Surrogate-model predictions

Pm-3m HoTl(110) on P42/mnm CrO2(110) by ML-estimated r²SCAN+rVV10 -> ideal work of separation (W<sub>sep</sub>) 3.55 J/m2
P6/mmm ThIr<sub>5</sub>(10-10)/I-42d ZnCN<sub>2</sub>(100) interface by ML-estimated r²SCAN+rVV10 (remark: this method failed a lab check: work of separation) -> ideal work of separation (W<sub>sep</sub>) 1.78 J/m2
Ibam Ti<sub>6</sub>Ge<sub>5</sub>(110)/P6<sub>3</sub>/mmc Ta<sub>4</sub>AlC<sub>3</sub>(0001) interface by ML-estimated r²SCAN+rVV10 -> ideal work of separation (W<sub>sep</sub>) 4.39 J/m2
P6<sub>3</sub>/mmc Mg(10-10)/I4/mcm Zr<sub>2</sub>Ni(211) interface by ML-estimated r²SCAN+rVV10 -> ideal work of separation (W<sub>sep</sub>) 2.22 J/m2
P6<sub>3</sub>/mmc Ti<sub>3</sub>Al(10-10)/I4/mmm NbGa<sub>3</sub>(101) interface by ML-estimated r²SCAN+rVV10 -> ideal work of separation (W<sub>sep</sub>) 3.92 J/m2
P-3m1 Ta<sub>2</sub>C(01-11)/Fm-3m Al(110) interface by ML-estimated r²SCAN+rVV10 -> ideal work of separation (W<sub>sep</sub>) 3.13 J/m2
Pm-3m ThRh<sub>3</sub>(100)/P4/mmm MnPd(001) interface by ML-estimated r²SCAN+rVV10 -> ideal work of separation (W<sub>sep</sub>) 5.7 J/m2
I4/mmm NbPd<sub>3</sub>(001)/Fm-3m NbN(100) interface by ML-estimated r²SCAN+rVV10 -> ideal work of separation (W<sub>sep</sub>) 3.06 J/m2
R-3m Y2C(0001) on P-3m1 Ta2C(01-11) by ML-estimated r²SCAN+rVV10 -> ideal work of separation (W<sub>sep</sub>) 2.63 J/m2
Pnma Cd<sub>2</sub>GeAs<sub>4</sub>(001)/P6<sub>3</sub>mc CdSe(11-20) interface by ML-estimated r²SCAN+rVV10 -> ideal work of separation (W<sub>sep</sub>) 0.44 J/m2
Pm-3m TmIn3(110) on Imma BaAg2(011) by ML-estimated r²SCAN+rVV10 -> ideal work of separation (W<sub>sep</sub>) 1.38 J/m2
P6<sub>3</sub>/mcm Ti<sub>5</sub>Si<sub>3</sub>(10-10)/Cmcm ScGe(111) interface by ML-estimated r²SCAN+rVV10 -> ideal work of separation (W<sub>sep</sub>) 2.8 J/m2
I4/m Nb<sub>4</sub>N<sub>5</sub>(100)/P-3m1 Ge<sub>2</sub>As<sub>2</sub>Te<sub>5</sub>(0001) interface by ML-estimated r²SCAN+rVV10 (remark: this method failed a lab check: work of separation) -> ideal work of separation (W<sub>sep</sub>) 1.13 J/m2
Fm-3m Cu(100)/Pbcn Mo<sub>2</sub>C(010) interface by ML-estimated r²SCAN+rVV10 -> ideal work of separation (W<sub>sep</sub>) 3.5 J/m2
R-3c LaCuO<sub>3</sub>(11-20)/Cmc2<sub>1</sub> ZrGeTe<sub>4</sub>(010) interface by ML-estimated r²SCAN+rVV10 (remark: this method failed a lab check: work of separation) -> ideal work of separation (W<sub>sep</sub>) 0.5 J/m2
CaMoO<sub>4</sub>(112) covered by Cd(0001) by ML-estimated r²SCAN+rVV10 (remark: this method failed a lab check: a work of adhesion's change between two substrates) -> separation work 0.4 J/m2